Learned estimates of DFT results for materials that may not exist.

ML-r²SCAN+rVV10 run on Dy3Ge2BiO8 (space group C2/m), (10-1) surface, from the bulk band edges (remark: 4f levels left out) finished: ionization potential = 4.83 eV
ML-r²SCAN run on amorphous SiO2/HfO2 gate stack with 75% Na–25% La oxide dipole layer (remark: a learned potential made the glass; this method failed a lab check; the HfO2 is largely crystalline) finished: threshold shift = -1.415 V
ML-r²SCAN run on Au3Pt/amorphous zirconia (remark: a learned potential made the glass) finished: unrelaxed work of separation = 0.69 J/m²
ML-r²SCAN with HSE06's shift run on amorphous Co89Bi11 oxide (remark: a learned potential made the glass; this method failed a lab check) finished: predicted Tauc gap = 3.58 eV
ML-r²SCAN with HSE06 band edges run on Ti3Pd5/4H-SiC(0001) interface (remark: this method failed a lab check) finished: electron barrier = 1.42 eV
ML-r²SCAN with HSE06 band edges run on CuGa2 on Si(111), with segregated B (remark: this method failed a lab check) finished: electron barrier = 0.82 eV
ML-r²SCAN+rVV10 with HSE06 band edges run on ruthenium disulfide (100) (Pa-3) contacted by nickel subsulfide (10-11) (R32) (remark: this method failed a lab check) finished: electron barrier = 0.31 eV
ML-r²SCAN+rVV10 with HSE06 band edges run on gadolinium tantalate (001) (P2/c) contacted by Ta2Ni(110) (I4/mcm), coincidence cell 4 (remark: this method failed a lab check; 4f levels left out) finished: electron barrier = 1.27 eV
ML-r²SCAN+rVV10 with HSE06 band edges run on chromium(110) in contact with hafnium germanate (112) finished: electron barrier = 2.24 eV
ML-r²SCAN run on BaBi6Zr5 (space group P-3m1, #164), (01-13) face finished: work function = 3.75 eV
ML-HSE06+D3 run on InSnTe3 (space group P-31m, #162) finished: predicted band gap = 0.70 eV
ML-r²SCAN+rVV10 run on FeKTe2 (space group I4/m, #87), at 300 K finished: isotopically pure lattice thermal conductivity = 0.84 W/(m K)
ML-r²SCAN with HSE06 band edges run on Zn2SeO (space group P3m1), interstitial Se, in the growth that favours it most (remark: further charges may be stable) finished: formation energy with Fermi level in mid gap = 2.38 eV
ML-r²SCAN+rVV10 run on PuSe2 (space group C2/m, #12), (110) face finished: work function = 5.53 eV
ML-r²SCAN, quasi-harmonic to first order run on BaGaNb2 (space group Cmcm, #63) finished: mean linear thermal expansion at 300 K by r2SCAN = 11.9 10⁻⁶/K
ML-r²SCAN+rVV10 with HSE06 band edges run on bismuth metasilicate (110) (Cmc21)/TiPtSn(110) (F-43m) heterojunction finished: valence offset (film less substrate) = -2.70 eV
ML-HSE06+SOC run on zinc selenide/aluminum arsenide heterojunction (substrate: GaAs(001)) (remark: this method failed a lab check) finished: electron barrier from the first layer into the second = 0.13 eV
ML-r²SCAN+rVV10 with HSE06 band edges run on iridium(111) in contact with yttrium orthoaluminate (001) finished: electron barrier = 3.99 eV
ML-r²SCAN run on InLu on amorphous HfO2 (remark: a learned potential made the glass; this method failed a lab check) finished: effective work function = 3.33 eV
ML-r²SCAN run on crystalline vanadium/amorphous hafnium silicate (remark: a learned potential made the glass) finished: unrelaxed work of separation = 2.82 J/m²
ML-r²SCAN run on O6Sb2Sr (space group P-31m, #162) finished: hole mass = 5.6 m_e
ML-r²SCAN+U run on O52Pt8Se5W7 (space group P-1, #2) finished: shear modulus = 42.0 GPa
ML-r²SCAN+U run on Ba3NiO4 (space group R-3c, #167), (11-20) face, from the bulk band edges finished: ionization potential = 3.01 eV
ML-HSEsol run on AgKP2S20Zr4 (space group P1, #1) finished: static dielectric constant = 8.7
ML-r²SCAN and r²SCAN+rVV10 run on Rb2AgBr3 (space group Pnma) finished: electronic permittivity = 2.98
ML-r²SCAN run on Cl2Cu2O5Te2 (space group P-4, #81) finished: formation energy = -0.94 eV per atom
ML-r²SCAN+rVV10 with HSE06 band edges run on Hg2MgS3 (space group Imm2, #44), Cl_S center, in the growth that favours it most (remark: further charges may be stable) finished: formation energy with Fermi level in mid gap = 0.01 eV
ML-r²SCAN+rVV10 run on amorphous Ti53Ba34Al10Pt3 oxide (remark: a learned potential made the glass) finished: density = 4.54 g/cm³
ML-LDA run on Ni3ZnN (space group P63/mmc), (10-12) surface finished: work function = 5.14 eV
ML-r²SCAN run on Nb2NiO8Ti (space group Pc, #7), (311) face finished: surface energy = 1.12 J/m²
ML-r²SCAN, without spin-orbit coupling, over all directions run on CeO8Sn3 (space group P21212, #18) finished: mean electron effective mass = 32 electron masses
ML-r²SCAN run on RuSc/amorphous silica (remark: a learned potential made the glass) finished: unrelaxed work of separation = 2.63 J/m²